Estimated by a model fitted to DFT

[ML-predicted HSE06] diamond (C), nearest-neighbour configuration of Bi at a site normally held by C and one N atom in place of a host C atom: complex binding energy, Bi_C(-1) + N_C(0) → Bi_C–N_C(-1) = 2.61 eV
[ML-predicted HSE06] ZrSiO4 (I41/amd), La substituting for Zr paired with an extra, interstitial Cu atom: binding energy of the neutral pair = 5.81 eV
[ML-HSE06] wurtzite BeO, Ca on Be's site next to N on O's site: binding energy for Ca_Be(+1) + N_O(+2) → Ca_Be–N_O(+3) = 1.7 eV
[surrogate HSE06] HfSiO4 (I41/amd), Se_O-V_Si complex: equilibrium binding energy at mid-gap = 3.1 eV
[ML-HSE06] diamond cubic Si (Fd-3m), Pd on Si's site next to Zn on Si's site: complex binding energy, Pd_Si(+1) + Zn_Si(-1) → Pd_Si–Zn_Si(0) = 1.93 eV
[ML-HSE06] α-Al2O3, Na replacing an Al atom next to Si replacing an Al atom: reaction energy gain for Na_Al(-1) + Si_Al(+1) → Na_Al–Si_Al(0) = 0.82 eV
[estimated HSE06] tetragonal rutile SnO2, cadmium in place of one tin atom next to zirconium in place of one tin atom: pair binding energy (Cd_Sn(+1) + Zr_Sn(0) → Cd_Sn–Zr_Sn(+1)) = 0.43 eV
[ML-HSE06] wurtzite GaN, one Ag atom in place of a host Ga atom and Be substituting for Ga side by side: binding energy in the neutral charge state = 0.71 eV
[ML-estimated HSE06] crystalline InGaZnO4, with Ga and Zn ordered in rows, O at an interstitial site adjacent to the Ta-on-In substitution: neutral binding energy = 2.41 eV
[estimated HSE06] 4H-SiC, substitutional Zn on the C sublattice next to a Li_i interstitial: charge-conserving binding energy for Zn_C(-1) + Li_i(+1) → Zn_C–Li_i(0) = 1.31 eV
[estimated HSE06] α-quartz SiO2, nearest-neighbor pair of a Li interstitial and P on the O site: binding energy in the neutral charge state = 4.84 eV
[ML-predicted HSE06] β-Ga2O3, interstitial H next to a N_i interstitial: binding energy for E_F pinned at the host's own trapped hole's level = -0.53 eV
[ML-estimated HSE06] h-BN (P63/mmc), complex of C at an interstitial site and the Fe interstitial at nearest-neighbour separation: Fermi-level-dependent binding energy at the conduction band's bottom = 2.1 eV
[surrogate HSE06] monoclinic HfO2 (P21/c), nearest-neighbor pair of a Li atom at an interstitial site and P on the Hf site: energy gain upon P_Hf(+1) + Li_i(+1) → P_Hf–Li_i(+2) = 0.53 eV
[ML-predicted HSE06] zinc-blende InP (F-43m), phosphorus on the indium site paired with a nickel interstitial: binding energy at E_F = the valence band's top = -0.38 eV
[ML-estimated HSE06] zinc-blende GaAs (F-43m), nearest-neighbour pair of substitutional Te on the As site and a single Ga interstitial: charge-neutral pair binding energy = -0.03 eV
[ML-HSE06] monoclinic ZrO2 (P21/c), nearest-neighbor pair of Ti in place of one Zr atom and Si replacing an O atom: energy gain upon Si_O(+2) + Ti_Zr(0) → Si_O–Ti_Zr(+2) = 1.67 eV
[estimated HSE06] rutile GeO2, one W atom in place of a host Ge atom as a nearest neighbour of the Ge vacancy: binding energy (positive if they attract) (between neutral defects) = 5.32 eV
[estimated HSE06] germanium, nearest-neighbour configuration of an interstitial Ge atom and Sn at a site normally held by Ge: pair binding energy at total charge 0 = 0.07 eV
[estimated HSE06] 2H-WSe2, S substituting for Se beside Be in place of one W atom: association energy for Be_W(-4) + S_Se(0) → Be_W–S_Se(-4) = 0 eV
[ML-estimated HSE06] wurtzite AlN, substitutional Sc on the Al sublattice beside Ca substituting for Al: binding energy (positive if they attract) (Ca_Al(+1) + Sc_Al(0) → Ca_Al–Sc_Al(+1)) = 0.06 eV
[surrogate HSE06] cubic Sc2O3 (Ia-3), one Fe atom in place of a host Sc atom paired with the V_O defect at nearest-neighbour distance: binding energy of the +2 complex = 0.4 eV
[ML-predicted HSE06] bixbyite In2O3 (Ia-3), complex of La substituting for In and Sc at an In site: binding energy (positive if they attract) (between neutral defects) = 0.1 eV
[ML-HSE06] HfZrO4 (Pc), As at a site normally held by O and P on the Zr sublattice on neighbouring sites, an ordered alloy: defect-pair binding energy for As_O(+7) + P_Zr(+1) → As_O–P_Zr(+8) = 1.07 eV
[ML-predicted HSE06] wurtzite ZnO, Ba on Zn's site next to C on Zn's site: complex binding energy with E_F at the valence band's top = 0.75 eV
[ML-HSE06] bulk 2H-WS2, C_S-Si_S pair: binding energy of the complex formed via C_S(0) + Si_S(0) → C_S–Si_S(0) = 1.35 eV
[surrogate HSE06] orthorhombic Si2N2O, complex of a carbon atom occupying an oxygen site and molybdenum at a silicon site: defect-pair binding energy for C_O(0) + Mo_Si(0) → C_O–Mo_Si(0) = 2 eV
[ML-HSE06] zinc-blende GaSb (F-43m), O on Sb's site next to a vacancy of Ga: binding energy (positive if they attract) (O_Sb(+1) + v_Ga(-2) → O_Sb–v_Ga(-1)) = 1.34 eV
[surrogate HSE06] cubic Y2O3 (Ia-3), complex of hafnium on the yttrium site and tantalum in place of one yttrium atom: binding energy of the complex formed via Hf_Y(0) + Ta_Y(-1) → Hf_Y–Ta_Y(-1) = 0.54 eV
[ML-predicted HSE06] zinc-blende CdTe, complex of Ca on the Cd site and In substituting for Cd: binding energy (attraction positive) for Ca_Cd(0) + In_Cd(+1) → Ca_Cd–In_Cd(+1) = 0.04 eV
[ML-HSE06] rock-salt MgO, F_O-Ni_Mg pair: binding energy (positive if they attract) (F_O(+1) + Ni_Mg(+1) → F_O–Ni_Mg(+2)) = -0.46 eV